ML estimates for known or invented materials:

Crystal, Theory, Unrelaxed W_sep [J/m2]
1L GaSe contacted by ZrSiS, ML-r2SCAN+rVV10, 0.3